formula  symmetry  case  theory  remark  transition level above valence band (+1/0) [eV]
Cd3BeTe4  I-42m  In on Cd's site  ML-hybrid DFT (HSE06)  further charges may be stable  1.8